Predictions of a model fitted to DFT for real and hypothetical materials (not calculations).

Y3TiN4 in Cmmm, neutral nitrogen monovacancy, N-rich regime; ML-r2SCAN; formation enthalpy: 3.76 eV
K2Rb3NaH6O6 in I222, neutral potassium monovacancy, K-rich regime; ML-r2SCAN; formation enthalpy: 3.79 eV
SnCd2ZrO6 in P21/c, neutral oxygen monovacancy, O-rich regime; ML-r2SCAN; formation enthalpy: 4.46 eV
SrLaCuTe3 in Pnma, neutral tellurium monovacancy, Te-rich regime; ML-r2SCAN+rVV10; formation enthalpy: 3.44 eV
Ti2Mo2N3 in I4/mmm, neutral nitrogen monovacancy, N-rich regime; ML-r2SCAN; formation enthalpy: 1.65 eV
Cu4TeS3 in R-3m, neutral S vacancy, S-rich; ML-r2SCAN+rVV10; formation enthalpy: 1.15 eV
Ca3HgO2 in Immm, neutral oxygen monovacancy, O-rich regime; ML-r2SCAN; formation enthalpy: 6.34 eV
Ti2Re3Al2 in I4/mmm, neutral rhenium monovacancy, Re-rich regime; ML-r2SCAN; formation enthalpy: 2.27 eV